Values estimated by a neural network (not simulated directly):

- Al$_{0.8125}$Ga$_{0.1875}$As$_{0.25}$Sb$_{0.75}$–ZnTe heterointerface, (110) orientation, at the in-plane lattice constant of GaSb: ML-HSE06 + spin-orbit coupling (remark: this method failed a lab check) conduction band offset ΔE$_c$ (positive if lower in Al$_{0.8125}$Ga$_{0.1875}$As$_{0.25}$Sb$_{0.75}$) 0.16 eV
- InAs$_{0.0625}$P$_{0.9375}$–Zn$_{0.8125}$Cd$_{0.1875}$Te heterointerface, (110) orientation, at the in-plane lattice constant of InAs: ML-HSE06 + spin-orbit coupling (remark: this method failed a lab check) conduction band offset ΔE$_c$ (positive if lower in InAs$_{0.0625}$P$_{0.9375}$) 1.20 eV